## triclinic BaZrSc4Co3Cu3 (space group No. 1)
ML-DFT (r2SCAN) results
elastic constant (C66): 31 GPa

## tetragonal Cs2TlCd2Cl7 (space group No. 139)
ML-r2SCAN+rVV10 results
elastic constant (C66): 14 GPa